IrMn on an a-SiO2 substrate
functional: ML-DFT-r2SCAN
remark: a learned potential made the glass; this method failed a lab check
effective work function: 4.6 eV

crystalline ZrC on amorphous ZrO2
functional: ML-DFT-r2SCAN
remark: a learned potential made the glass; this method failed a lab check
effective work function: 4.4 eV

HfCa on amorphous ZrO2
functional: ML-DFT-r2SCAN
remark: a learned potential made the glass; this method failed a lab check
effective work function: 3.6 eV

crystalline Nb3VN4 on amorphous Al2O3 with 7 O/nm² between them
functional: ML-DFT-r2SCAN
remark: a learned potential made the glass; this method failed a lab check
effective work function: 5.8 eV

VZn on an a-HfO2 substrate
functional: ML-DFT-r2SCAN
remark: a learned potential made the glass; this method failed a lab check
effective work function: 3.8 eV

largely disordered Al3Ir on an a-HfO2 substrate, with 4.5 interfacial O atoms per nm²
functional: ML-DFT-r2SCAN
remark: a learned potential made the glass; this method failed a lab check
effective work function: 3.5 eV

Bi3Hf on amorphous ZrO2
functional: ML-DFT-r2SCAN
remark: a learned potential made the glass; this method failed a lab check
effective work function: 3.9 eV

PtRh on an a-SiO2 substrate
functional: ML-DFT-r2SCAN
remark: a learned potential made the glass; this method failed a lab check
effective work function: 4.9 eV

W3Os on an a-HfSiO4 substrate, with 7 interfacial O atoms per nm²
functional: ML-DFT-r2SCAN
remark: a learned potential made the glass; this method failed a lab check
effective work function: 5.0 eV

Zr3Be on an a-Al2O3 substrate
functional: ML-DFT-r2SCAN
remark: a learned potential made the glass; this method failed a lab check
effective work function: 3.7 eV

crystalline AgTi on an a-HfO2 substrate, with 7 interfacial O atoms per nm²
functional: ML-DFT-r2SCAN
remark: a learned potential made the glass; this method failed a lab check
effective work function: 3.9 eV

crystalline TaVN2 on an a-Al2O3 substrate
functional: ML-DFT-r2SCAN
remark: a learned potential made the glass; this method failed a lab check
effective work function: 3.4 eV

Ba3Fe on an a-SiO2 substrate
functional: ML-DFT-r2SCAN
remark: a learned potential made the glass; this method failed a lab check
effective work function: 2.8 eV

BaCd on amorphous ZrO2
functional: ML-DFT-r2SCAN
remark: a learned potential made the glass; this method failed a lab check
effective work function: 3.5 eV

TaY on amorphous ZrO2 with 4.5 O/nm² between them
functional: ML-DFT-r2SCAN
remark: a learned potential made the glass; this method failed a lab check
effective work function: 3.5 eV

crystalline Ru3Al on an a-Al2O3 substrate
functional: ML-DFT-r2SCAN
remark: a learned potential made the glass; this method failed a lab check
effective work function: 4.7 eV

ScPt on an a-HfSiO4 substrate
functional: ML-DFT-r2SCAN
remark: a learned potential made the glass; this method failed a lab check
effective work function: 3.9 eV

CaZr on an a-Al2O3 substrate, with 4.5 interfacial O atoms per nm²
functional: ML-DFT-r2SCAN
remark: a learned potential made the glass; this method failed a lab check
effective work function: 3.2 eV

largely disordered Au3Al on an a-Al2O3 substrate, with 2 interfacial O atoms per nm²
functional: ML-DFT-r2SCAN
remark: a learned potential made the glass; this method failed a lab check
effective work function: 5.0 eV

crystalline Cr3W on an a-HfSiO4 substrate, with 7 interfacial O atoms per nm²
functional: ML-DFT-r2SCAN
remark: a learned potential made the glass; this method failed a lab check
effective work function: 4.8 eV

Hf3In on an a-ZrO2 substrate, with 7 interfacial O atoms per nm²
functional: ML-DFT-r2SCAN
remark: a learned potential made the glass; this method failed a lab check
effective work function: 3.6 eV

AuMo on an a-ZrO2 substrate
functional: ML-DFT-r2SCAN
remark: a learned potential made the glass; this method failed a lab check
effective work function: 4.4 eV

Ni3Zr on amorphous HfSiO4 with 4.5 O/nm² between them
functional: ML-DFT-r2SCAN
remark: a learned potential made the glass; this method failed a lab check
effective work function: 4.5 eV

crystalline W3TaN4 on an a-Al2O3 substrate
functional: ML-DFT-r2SCAN
remark: a learned potential made the glass; this method failed a lab check
effective work function: 5.0 eV